- CaGa5Rh2 (Immm, #71), (001) surface plane: ML-DFT-LDA surface energy per unit area 1.2 J/m²
- AgCu7 (P4/mmm, #123), (001) surface plane: ML-r2SCAN+rVV10 surface energy per unit area 1.6 J/m²
- Cr2HgO6Te (P21/c, #14), (100) surface plane: ML-r2SCAN meta-GGA surface energy per unit area 0.6 J/m²
- GaMgNd (P-62m, #189), (21-31) surface plane: ML-r2SCAN meta-GGA surface energy per unit area 1.2 J/m²